Machine-learning estimates, not calculations

As on N's site next to Hf on Al's site in wurtzite AlN was studied in estimated HSE06, where its complex binding energy for total charge +3 equals -0.79 eV. The Ge_C-Fe_i pair in diamond was studied in ML-HSE06, where its neutral-state association energy equals 0.32 eV. Within ML-estimated HSE06, substitutional Mg on the Hf sublattice beside Cu replacing a Hf atom in polar orthorhombic HfO2 is found to have a fixed-charge binding energy (q = -2) of 1.02 eV. A single Se atom replacing O immediately neighbouring the S-on-O substitution in α-quartz SiO2 was studied in ML-HSE06, where its Fermi-level-dependent binding energy at mid-gap equals 0.14 eV. The nearest-neighbour pair of P occupying one In site and Ta on the In sublattice in zinc-blende InP was studied in ML-estimated HSE06, where its binding energy (Fermi level at the conduction band's bottom) equals 0.52 eV. The nearest-neighbour configuration of substitutional Sc on the Be site and a single Ge atom replacing Be in wurtzite BeO was studied in ML-predicted HSE06, where its stabilization energy of the pair in Ge_Be(-1) + Sc_Be(-1) → Ge_Be–Sc_Be(-2) equals 2.02 eV. Within ML-estimated HSE06, a complex of a single Ti atom replacing Si and the Cl_C substitutional defect at nearest-neighbour separation in 4H-SiC is found to have a charge-conserving binding energy for Cl_C(+3) + Ti_Si(0) → Cl_C–Ti_Si(+3) of 0.95 eV. Interstitial Na next to interstitial O in alpha-GaN was studied in estimated HSE06, where its binding energy (Fermi level at the conduction band's bottom) equals 1.39 eV. Within estimated HSE06, the Co_i defect and a vacancy on the Ga sublattice on neighbouring sites in beta-Ga2O3 in C2/m is found to have a binding energy (positive if they attract) (between neutral defects) of 7.1 eV. Within ML-estimated HSE06, Ca at an In site paired with a Ge atom occupying a Ga site in crystalline InGaZnO4, with Ga and Zn ordered in rows is found to have a complex binding energy with E_F at the valence band's top of -0.07 eV. The nearest-neighbour configuration of the Ba_W substitutional defect and N on the S sublattice in bulk 2H-WS2 was studied in ML-HSE06, where its binding energy for all-neutral constituents equals 0.96 eV. Within ML-predicted HSE06, the nearest-neighbour configuration of the Pt_Si substitutional defect and an interstitial Cr atom in diamond cubic Si is found to have a complex binding energy with E_F at mid-gap of 1.05 eV. Within ML-predicted HSE06, Be substituting for Ga immediately neighbouring In occupying one Ga site in zinc-blende GaP is found to have a binding energy (positive if they attract) (Fermi level at the valence band's top) of 0.05 eV. P on O's site next to interstitial O in α-Al2O3 in R-3c was studied in surrogate HSE06, where its stabilization energy of the pair in P_O(+3) + O_i(0) → P_O–O_i(+3) equals 3.54 eV. Hf on Sn's site next to interstitial Cr in litharge-type SnO was studied in ML-estimated HSE06, where its charge-conserving binding energy for Hf_Sn(0) + Cr_i(+2) → Hf_Sn–Cr_i(+2) equals 0.24 eV. Within estimated HSE06, a complex of the Sr_Si substitutional defect and Al on the Si sublattice at nearest-neighbour separation in Si2N2O in Cmc21 is found to have an energy gain upon Al_Si(-1) + Sr_Si(0) → Al_Si–Sr_Si(-1) of 0.56 eV. The first-neighbour pair formed by In occupying one Ga site and a single Al atom replacing Ga in zinc-blende GaAs was studied in ML-HSE06, where its binding energy for E_F pinned at mid-gap equals -0.01 eV. The Sb_Zr substitutional defect as a nearest neighbour of substitutional C on the O site in HfZrO4 in Pc (an ordered alloy) was studied in ML-predicted HSE06, where its binding energy (positive if they attract) (Fermi level at the conduction band's bottom) equals -0.17 eV. Within ML-estimated HSE06, a complex of Ta substituting for Zn and a vacancy on the O site in wurtzite ZnO is found to have a binding energy (positive if they attract) (between neutral defects) of 0.17 eV. Within ML-HSE06, a nearest-neighbor pair of W replacing a Mo atom and Cl in place of one S atom in bulk 2H-MoS2 is found to have a neutral complex dissociation energy of 0.06 eV. Al on B's site next to Al on B's site in cubic BAs in F-43m was studied in surrogate HSE06, where its binding energy with the Fermi level at mid-gap equals -0.14 eV. The nearest-neighbour pair of the Li interstitial and a single C atom replacing O in monoclinic ZrO2 was studied in estimated HSE06, where its equilibrium binding energy at mid-gap equals -0.26 eV. Within ML-estimated HSE06, B on Cu's site next to P on Cu's site in Cu2O in Pn-3m is found to have a binding energy associated with B_Cu(+1) + P_Cu(0) → B_Cu–P_Cu(+1) of 0.57 eV. Within estimated HSE06, In occupying one Si site adjacent to a single P atom replacing N in β-Si3N4 is found to have a neutral complex dissociation energy of 1.44 eV. Within ML-HSE06, Mn substituting for B beside C at a N site in bulk hexagonal BN is found to have a neutral binding energy of 1.55 eV. Within ML-HSE06, a complex of Si on the W site and Ti in place of one W atom in bulk 2H-WSe2 is found to have an equilibrium binding energy at the conduction band's bottom of -1.39 eV. The nearest-neighbour configuration of La substituting for Zr and Nb on the Si sublattice in ZrSiO4 in I41/amd was studied in estimated HSE06, where its fixed-charge binding energy (q = +1) equals 0.14 eV. Within ML-predicted HSE06, a complex of K at an In site and Ti replacing an In atom in bixbyite In2O3 is found to have a binding energy (positive if they attract) (K_In(-1) + Ti_In(+1) → K_In–Ti_In(0)) of 0.9 eV. The Fe_i defect paired with a single N atom replacing O at nearest-neighbour distance in α-quartz GeO2 in P3121 was studied in ML-estimated HSE06, where its binding energy (positive if they attract) (N_O(0) + Fe_i(+2) → N_O–Fe_i(+2)) equals 0.97 eV. A nearest-neighbor pair of substitutional In on the Ge sublattice and Be on the Ge site in diamond-cubic Ge was studied in estimated HSE06, where its binding energy (positive if they attract) (Be_Ge(-2) + In_Ge(-1) → Be_Ge–In_Ge(-3)) equals -0.71 eV. Within ML-estimated HSE06, one Ti atom in place of a host Hf atom as a nearest neighbour of the Ta-on-Hf substitution in hafnon, HfSiO4 is found to have a binding energy (Fermi level at the valence band's top) of -0.11 eV. Substitutional hafnium on the cerium sublattice paired with a missing oxygen atom in ceria (CeO2) in Fm-3m was studied in surrogate HSE06, where its E_B (neutral) equals -0.25 eV.